Formula	Space group	Method	Remark	Result
Rb2W2O7	P21/c	ML-DFT (r2SCAN)	-	estimated band gap 2.94 eV
Hf4VIn2Ge4Au(0001) slab	R-3m	ML-DFT (r2SCAN)	-	work function 4.16 eV
amorphous Ge34Si12Te26Se28 (at.%)	-	ML-DFT (r2SCAN)	a learned potential made the glass	static dielectric constant 17.3
Sr2AuPb2	C2/m	ML-DFT (PBEsol)	-	shear modulus 21.5 GPa